Surrogate-model predictions

At the ML-predicted HSE06 level, Nb in place of one La atom next to Ta on the La site in hexagonal La2O3 (remark: shallow levels aren't counted) shows a transition level above valence band (+3/+2) of 3.64 eV.
At the ML-estimated HSE06 level, a complex of silver in place of one gallium atom and substitutional beryllium on the gallium sublattice in zinc-blende GaAs (remark: shallow levels aren't counted) shows a transition level for 0/-1 relative to the VBM of 0.12 eV.
According to ML-estimated HSE06, a vacant Hf site as a nearest neighbour of a single Li atom replacing Hf in monoclinic HfO2 (space group P21/c) (remark: shallow levels aren't counted) has a position of the 0/-1 level above the VBM of 1.07 eV.
At the estimated HSE06 level, Mg replacing an In atom beside Ga replacing a P atom in cubic InP (space group F-43m) (remark: shallow levels aren't counted) shows a thermodynamic +1/0 level above the valence band of 0.43 eV.
According to estimated HSE06, a complex of Nb at a Zn site and Ti substituting for Zn in crystalline InGaZnO4, with Ga and Zn ordered in rows (remark: shallow levels aren't counted) has an energy of the +5/+4 transition above the valence band top of 1.76 eV.
At the ML-estimated HSE06 level, the first-neighbour pair formed by one Mg atom in place of a host Al atom and K at an interstitial site in wurtzite AlN (remark: shallow levels aren't counted) shows a +1/0 charge-state transition energy above the VBM of 0.26 eV.
At the surrogate HSE06 level, the Sr_B-Sr_B pair in bulk hexagonal BN (remark: shallow levels aren't counted) shows a +2/+1 ionization level above the VBM of 0.95 eV.
At the ML-predicted HSE06 level, a complex of an Al_Si substitution and Re at a Hf site in hafnon, HfSiO4 (remark: shallow levels aren't counted) shows a ε(+2/+1) above the valence band maximum of 2.12 eV.
According to ML-estimated HSE06, one Ti atom in place of a host C atom paired with S substituting for Si at nearest-neighbour distance in 4H-SiC (remark: shallow levels aren't counted) has a transition level above valence band (0/-1) of 2.87 eV.
According to ML-estimated HSE06, the F_O-Ge_Al complex in rhombohedral LaAlO3 (space group R-3c) (remark: shallow levels aren't counted) has a ε(+2/+1) referenced to the valence band edge of 4.6 eV.
According to ML-predicted HSE06, Fe at an interstitial site immediately neighbouring the Na_Zn substitutional defect in wurtzite ZnO (remark: shallow levels aren't counted) has a +2/+1 thermodynamic level (from VBM) of 0.89 eV.
At the ML-estimated HSE06 level, a nearest-neighbor pair of a Li_In substitution and substitutional arsenic on the indium sublattice in bixbyite In2O3 (remark: shallow levels aren't counted) shows a +2/+1 charge-state transition energy above the VBM of 0.53 eV.
According to ML-estimated HSE06, calcium on the silicon site paired with fluorine on the nitrogen site in orthorhombic Si2N2O (remark: shallow levels aren't counted) has a -2/-4 ionization level above the VBM of 6.46 eV.
According to estimated HSE06, Na on Ge's site next to interstitial O in zinc-blende SiGe (an ordered alloy) (remark: shallow levels aren't counted) has a ε(+1/0) above the valence band maximum of 0.18 eV.
At the surrogate HSE06 level, S at a site normally held by O in the first coordination shell of a single Cl interstitial in β-Ga2O3 (remark: shallow levels aren't counted) shows a thermodynamic charge transition level (+1/0) from the valence band of 2.88 eV.
According to estimated HSE06, a single C atom replacing O as a nearest neighbour of C occupying one Y site in bixbyite Y2O3 (remark: shallow levels aren't counted) has a location of ε(-3/-5) above the valence band edge of 5.6 eV.
According to ML-estimated HSE06, the Be interstitial and a single W atom replacing Mo side by side in 2H-MoS2 (space group P63/mmc) (remark: shallow levels aren't counted) has a (+2/+1) level measured from the valence band maximum of 0.86 eV.
According to estimated HSE06, Si replacing a Ge atom beside a Se atom occupying a Ge site in germanium (remark: shallow levels aren't counted) has a +2/+1 level, VBM-referenced of 0.7 eV.
According to ML-hybrid DFT (HSE06), a complex of C at a substitutional site and vanadium at a substitutional site in Si (remark: shallow levels aren't counted) has a trap level Et − Ev (0/-) of 0.86 eV.
According to ML-HSE06, the nearest-neighbour configuration of the As_Zr substitutional defect and interstitial F in monoclinic ZrO2 (remark: shallow levels aren't counted) has an energy of the -2/-4 transition above the valence band top of 4.77 eV.
At the ML-predicted HSE06 level, S occupying one O site with In at a site normally held by Ti as its nearest neighbour in tetragonal SrTiO3 (remark: shallow levels aren't counted) shows a transition level above valence band (+3/+1) of 1.32 eV.
At the surrogate HSE06 level, a single Ca atom replacing Zn immediately neighbouring Zn occupying one Se site in zinc-blende ZnSe (space group F-43m) (remark: shallow levels aren't counted) shows a ε(+4/+2) − E_V of 0.35 eV.
According to ML-predicted HSE06, the nearest-neighbour configuration of an empty W lattice site and one Hf atom in place of a host W atom in 2H-WSe2 (space group P63/mmc) (remark: shallow levels aren't counted) has a position of the -1/-2 level above the VBM of 0.72 eV.
At the ML-predicted HSE06 level, As at a site normally held by Mg next to an extra Mn atom between lattice sites in MgO (space group Fm-3m) (remark: shallow levels aren't counted) shows a transition level for +5/+4 relative to the VBM of 1.25 eV.
According to surrogate HSE06, Be on Sn's site next to Ti on Sn's site in litharge-type SnO (remark: shallow levels aren't counted) has a transition level above valence band (-1/-2) of 0.61 eV.
According to ML-estimated HSE06, the Al-on-Hf substitution immediately neighbouring Se at a site normally held by O in Hf0.5Zr0.5O2 in hafnia's polar orthorhombic form, with Hf and Zr in alternate (001) planes (remark: shallow levels aren't counted) has a +7/+5 charge-state transition energy above the VBM of 0.58 eV.
According to ML-HSE06, the Zr_C-C_i complex in diamond (C) (remark: shallow levels aren't counted) has a -1/-2 ionization level above the VBM of 4.65 eV.
At the ML-estimated HSE06 level, substitutional Li on the Si site adjacent to substitutional Ca on the Si site in α-quartz SiO2 (space group P3221) (remark: shallow levels aren't counted) shows an energy of the +1/0 transition above the valence band top of 1.61 eV.
According to ML-HSE06, a complex of a C atom occupying a N site and Mo in place of one Ga atom in wurtzite GaN (space group P63mc) (remark: shallow levels aren't counted) has a E(+1/0) − E_VBM of 2.22 eV.
According to estimated HSE06, a nearest-neighbor pair of silicon substituting for cerium and substitutional fluorine on the oxygen sublattice in fluorite CeO2 (remark: shallow levels aren't counted) has a ε(+2/+1) − E_V of 0.68 eV.
At the surrogate HSE06 level, a complex of a Be_Al substitution and S on the O site in alpha-Al2O3 (remark: shallow levels aren't counted) shows an energy of the +3/+1 transition above the valence band top of 1.61 eV.
According to estimated HSE06, germanium on the silicon site next to a manganese atom at an interstitial site in β-Si3N4 (remark: shallow levels aren't counted) has a location of ε(0/-1) above the valence band edge of 4.02 eV.